# Learned estimates of DFT results for known or invented materials

We ran ML-r²SCAN+U on Fe2 O5 Pt1 (space group C2/c) (remark: without LO-TO splitting) and found that its highest-frequency Γ mode without LO–TO splitting is 709 cm⁻¹. When B1 Br1 O3 Pb2 (space group P321) is calculated with ML-DFT-HSE06 (remark: without LO-TO splitting), the highest-frequency Γ mode without LO–TO splitting is 1215 cm⁻¹.